Properties predicted by machine learning (not first-principles results)

According to ML-DFT-r2SCAN, YCo2PdSe5 (P213) has a plasma frequency of 1.3 eV.